Learned estimates of DFT results for materials that may not exist

With ML-hybrid DFT (HSE06), we obtain for Cl replacing O (Cl_O) in Au2O(SeO3)2 in Pba2 (remark: further charges may be stable) a (+/0) thermodynamic transition level above the valence band edge of 1.98 eV.
Calculations on Th3Si3As7(010) in C2/m with an ML model of the study of adsorption in HSE06+D4 (starting from r2SCAN's structures) yield an adsorption energy ΔE_S calculated with HSE06+D4 of -1.75 eV.